formula & functional & remark & density [g/cc] \\
\hline
amorphous Sn0.47Si0.36Zr0.17Ox & ML-r2SCAN+rVV10 & a learned potential made the glass & 4.75 \\
amorphous Co54Fe31B15 & ML-DFT (r2SCAN) & a learned potential made the glass & 8.09 \\
Co0.8B0.13Ta0.07 glass & ML-DFT (r2SCAN) & a learned potential made the glass & 9.59 \\
amorphous As0.51S0.49 & ML-r2SCAN+rVV10 & a learned potential made the glass & 3.39 \\
amorphous In53Sn39Mg8 oxide & ML-r2SCAN+rVV10 & a learned potential made the glass & 6.57 \\
amorphous Zr0.37Si0.34La0.19Al0.1O1.86 & ML-r2SCAN+rVV10 & a learned potential made the glass & 4.44 \\
amorphous Se0.88As0.12 & ML-r2SCAN+rVV10 & a learned potential made the glass & 4.24 \\
amorphous Si51B25Zr17Ca7 oxynitride with 50% N & ML-r2SCAN+rVV10 & a learned potential made the glass & 3.13 \\
amorphous Ta0.82Si0.1Hf0.08O2.41 & ML-r2SCAN+rVV10 & a learned potential made the glass & 7.09 \\
amorphous tellurium zirconium oxynitride (Te0.87Zr0.13O0.959N0.694) & ML-r2SCAN+rVV10 & a learned potential made the glass & 5.26 \\
amorphous Te0.4Se0.39Ge0.21 & ML-r2SCAN+rVV10 & a learned potential made the glass & 4.84 \\
amorphous Si0.52Ta0.3Nb0.18O2.24 & ML-r2SCAN+rVV10 & a learned potential made the glass & 4.15 \\
amorphous Ta0.44Ti0.31Nb0.25O2.35 & ML-r2SCAN+rVV10 & a learned potential made the glass & 5.77 \\
amorphous Si0.35Sn0.28Zn0.26Zr0.11O1.74 & ML-r2SCAN+rVV10 & a learned potential made the glass & 4.64 \\
amorphous La0.72Ta0.22Zn0.06O1.69 & ML-r2SCAN+rVV10 & a learned potential made the glass & 6.78 \\
amorphous Hf41Ni38Si21 oxide & ML-r2SCAN+rVV10 & a learned potential made the glass & 6.80 \\
amorphous S73Ni27 oxynitride with 18% N & ML-r2SCAN+rVV10 & a learned potential made the glass & 3.33 \\
amorphous Hf0.52Zr0.35Al0.13O1.94 & ML-r2SCAN+rVV10 & a learned potential made the glass & 7.43 \\
amorphous La40Ta32Si28 oxide & ML-r2SCAN+rVV10 & a learned potential made the glass & 5.98 \\
amorphous Bi oxynitride with 42% N & ML-r2SCAN+rVV10 & a learned potential made the glass & 7.97 \\
amorphous Zn0.58In0.3Si0.12O1.27 & ML-r2SCAN+rVV10 & a learned potential made the glass & 5.62 \\
amorphous Sn0.45Si0.29Zn0.26O1.74 & ML-r2SCAN+rVV10 & a learned potential made the glass & 5.06 \\
amorphous Si0.35B0.34K0.31O1.36 & ML-r2SCAN+rVV10 & a learned potential made the glass & 2.16 \\
Fe0.62Si0.25B0.13 glass & ML-DFT (r2SCAN) & a learned potential made the glass & 6.57 \\
amorphous aluminum zirconium lanthanum oxynitride (Al0.47Zr0.31La0.22O1.352N0.202) & ML-r2SCAN+rVV10 & a learned potential made the glass & 4.77 \\
amorphous Bi0.78Zr0.18Nb0.04O1.63 & ML-r2SCAN+rVV10 & a learned potential made the glass & 7.77 \\
amorphous Te0.78Al0.22 & ML-DFT (r2SCAN) & a learned potential made the glass & 5.13 \\
amorphous P65Si26Hf9 oxide & ML-r2SCAN+rVV10 & a learned potential made the glass & 2.87 \\
amorphous Bi59Te24S17 & ML-r2SCAN+rVV10 & a learned potential made the glass & 6.82 \\
amorphous Te0.82Ge0.14Ga0.04 & ML-r2SCAN+rVV10 & a learned potential made the glass & 5.49 \\
amorphous aluminum phosphorus silicon oxynitride (Al0.64P0.26Si0.1O1.339N0.314) & ML-r2SCAN+rVV10 & a learned potential made the glass & 2.93 \\
amorphous silicon gallium oxide (Ga/(Si+Ga) = 0.45) & ML-r2SCAN+rVV10 & a learned potential made the glass & 3.20 \\